Estimates for ideal, clean interfaces

When Fm3̄m VN (100)/P3̄m1 HfTe₂ (0001) is calculated with estimated r²SCAN+rVV10, the work of separation (WoS) is 0.7 J/m2.

When P6₃/mcm Zr₅Si₃ (101̄0)/P6₃/mmc Ti₂GaN (0001) is calculated with estimated r²SCAN+rVV10, the work of separation (WoS) is 4.41 J/m2.

We ran estimated r²SCAN+rVV10 on Pnma Pt2Ge3(100) on Pnma Nb2C(100) and found that its work of separation (WoS) is 3.91 J/m2.

When P63/mmc Nb2GaC(0001) on R-3m Ti5Al2C3(0001) is calculated with estimated r²SCAN+rVV10, the work of separation (WoS) is 5.21 J/m2.

We ran estimated r²SCAN+rVV10 on P6₃/mcm Hf₅Al₃N (101̄0)/Pa3̄ RuS₂ (100) (remark: this method failed a lab check: work of separation) and found that its work of separation (WoS) is 2.81 J/m2.

We ran estimated r²SCAN+rVV10 on P63/mmc Zn(0001) on Fm-3m Tl2PtCl6(111) (remark: this method failed a lab check: work of separation) and found that its work of separation (WoS) is 0.61 J/m2.

When Fd3̄m ZrMo₂ (111)/Fd3̄m Si (110) is calculated with estimated r²SCAN+rVV10 (remark: this method failed a lab check: work of separation), the work of separation (WoS) is 4.28 J/m2.

When P4₁2₁2 SiO₂ (001)/F4̄3m BAs (110) is calculated with estimated r²SCAN+rVV10, the work of separation (WoS) is 1.47 J/m2.

We ran estimated r²SCAN+rVV10 on Pm-3m TiRe(110) on P63/mmc Tl(10-11) and found that its work of separation (WoS) is 2.26 J/m2.

We ran estimated r²SCAN+rVV10 on Fm3̄m CoSi₂ (111)/P3̄m1 MgO₂H₂ (0001) (remark: this method failed a lab check: work of separation) and found that its work of separation (WoS) is 0.39 J/m2.

When Fm3̄m BaSe (100)/Pm3̄m CsPbF₃ (110) is calculated with estimated r²SCAN+rVV10, the work of separation (WoS) is 0.41 J/m2.

We ran estimated r²SCAN+rVV10 on P6₃/mmc Ti₂InN (0001)/I4̄2d ZnCN₂ (110) (remark: this method failed a lab check: work of separation) and found that its work of separation (WoS) is 2.31 J/m2.

When P6₃/mmc Ti₃Al (0001)/P3̄m1 Sc₂C (101̄0) is calculated with estimated r²SCAN+rVV10, the work of separation (WoS) is 2.55 J/m2.

We ran estimated r²SCAN+rVV10 on CuAu (101) on a La₂O₃ (0001) substrate (remark: this method failed a lab check: a work of adhesion's change between two substrates) and found that its interfacial cleavage energy is 0.82 J/m2.

When P4/mmm TiAl (110)/Pm3̄m YPd₃ (100) is calculated with estimated r²SCAN+rVV10, the work of separation (WoS) is 4.87 J/m2.

We ran estimated r²SCAN+rVV10 on R3̄m Bi (011̄5)/Fd3̄m Ge (111) (remark: this method failed a lab check: work of separation) and found that its work of separation (WoS) is 1.19 J/m2.

When Pm3̄m HoHg (111)/P6₃/mmc Nb₂AlC (0001) is calculated with estimated r²SCAN+rVV10, the work of separation (WoS) is 3.28 J/m2.

We ran estimated r²SCAN+rVV10 on Rh (111) on a C49-structured TiSi₂ (001) substrate (remark: this method has passed no lab check, and failed one on pairs that react) and found that its interfacial cleavage energy is 4.92 J/m2.

We ran estimated r²SCAN+rVV10 on Im3̄m Cr (100)/P4/mbm Ta₃B₂ (110) and found that its work of separation (WoS) is 4.25 J/m2.

We ran estimated r²SCAN+rVV10 on I4₁/amd Sn (101)/I4/mmm Th₂N₂Te (103) (remark: this method failed a lab check: work of separation) and found that its work of separation (WoS) is 0.86 J/m2.

When P6₃/mmc Ti (0001)/P6₃/mmc WSe₂ (0001) is calculated with estimated r²SCAN+rVV10 (remark: this method failed a lab check: work of separation), the work of separation (WoS) is 1.46 J/m2.

We ran estimated r²SCAN+rVV10 on Im3̄m K (111)/F4̄3m AlP (111)B (remark: this method failed a lab check: work of separation) and found that its work of separation (WoS) is 1.29 J/m2.

When Fm3̄m NdS (100)/Pnnm OsAs₂ (101) is calculated with estimated r²SCAN+rVV10 (remark: this method failed a lab check: work of separation), the work of separation (WoS) is 1.86 J/m2.

We ran estimated r²SCAN+rVV10 on P63/mmc BaNiO3(11-20) on Fm-3m RbCl(100) and found that its work of separation (WoS) is 0.65 J/m2.

When P6₃/mmc Lu (0001)/Pm3̄n V₃Sn (100) is calculated with estimated r²SCAN+rVV10, the work of separation (WoS) is 3.18 J/m2.

When P6/mmm TaB₂ (101̄1)/Im3̄m Na (110) is calculated with estimated r²SCAN+rVV10, the work of separation (WoS) is 1.23 J/m2.

When Fd3̄m LaNi₂ (111)/P2₁/m HfSe₃ (001) is calculated with estimated r²SCAN+rVV10 (remark: this method failed a lab check: work of separation), the work of separation (WoS) is 1.67 J/m2.

When F4̄3m InP (111)B/R3̄m Ca₂PI (0001) is calculated with estimated r²SCAN+rVV10, the work of separation (WoS) is 0.26 J/m2.

When Pt (001) on a Mo-terminated Mo₂B (001) substrate is calculated with estimated r²SCAN+rVV10 (remark: this method has passed no lab check, and failed one on pairs that react), the interfacial cleavage energy is 6.16 J/m2.

We ran estimated r²SCAN+rVV10 on Fm3̄m Cu (100)/I4/mmm Na₄OI₂ (001) (remark: this method failed a lab check: work of separation) and found that its work of separation (WoS) is 0.47 J/m2.

We ran estimated r²SCAN+rVV10 on Fd3̄m LaRu₂ (110)/Pm3̄m Sr₃BiN (110) (remark: this method failed a lab check: work of separation) and found that its work of separation (WoS) is 1.96 J/m2.

We ran estimated r²SCAN+rVV10 on Im3̄m Ta (100)/P6₃/mmc PtSn (101̄0) and found that its work of separation (WoS) is 3.44 J/m2.